Neural-network predictions for real and hypothetical materials (not calculations).

[ML-r2SCAN with HSE06 band edges] Ba(N3)2 (space group P2_1/m), substitutional C on the N site (CN) (remark: further charges may be stable): (-1/0) thermodynamic transition level above the valence band edge = 1.80 eV
[ML-r2SCAN meta-GGA] TaTiO5 (space group P-1), (1-10) surface: surface energy = 0.75 J/m2
[ML-r2SCAN meta-GGA] Zn2CoRh3 (space group P6_3/mmc): formation enthalpy = -0.17 eV/atom
[ML-r2SCAN meta-GGA] Si3Lu on an a-HfSiO4 substrate (remark: a learned potential made the glass): work of separation with slabs frozen at the interface geometry = 1.37 J/m2
[ML-RPBE] SrBe(IrO3)2 (space group R-3), (10-14) surface plane: COOH adsorption energy (RPBE) = -1.37 eV
[ML-r2SCAN meta-GGA] Ti3Mn3N (space group Fd-3m): bulk elastic modulus = 124 GPa
[ML-HSE06 + spin-orbit coupling] InxGa1−xN (x = 0.25)/InxAl1−xN (x = 0.125) heterostructure on a (0001) Al0.1875Ga0.8125N substrate (remark: this method failed a lab check): ΔE_v (In0.25Ga0.75N relative to In0.125Al0.875N) = 0.75 eV
[ML-r2SCAN with HSE06 band edges] Au3ScO6 (space group P-1), substitutional F on the O site (FO) (remark: further charges may be stable): (0/+1) thermodynamic transition level above the valence band edge = 1.38 eV